Estimated by a model fitted to DFT

The (W_Hf + Cu_i) complex in monoclinic hafnium oxide (P21/c) was studied in ML-HSE, where its binding energy (positive if they attract) (Fermi level at the conduction band's bottom) equals 0.7 eV.